Estimates from a network trained on simulations for real and hypothetical materials:

## GaAs0.375Sb0.625/Al0.3125Ga0.6875P on GaAs0.125P0.875(110)
ML-HSE06+SOC results
remark: this method failed a lab check
CBO (second layer relative to the first layer): 0.44 eV